# Values estimated by a neural network for known or invented materials (not first-principles results)

According to ML-r2SCAN+D3, non-crystalline GaSbSe (atomic ratio Ga:Sb:Se = 28:13:59) (remark: a learned potential made the glass) has an E_form of -0.5 eV per atom.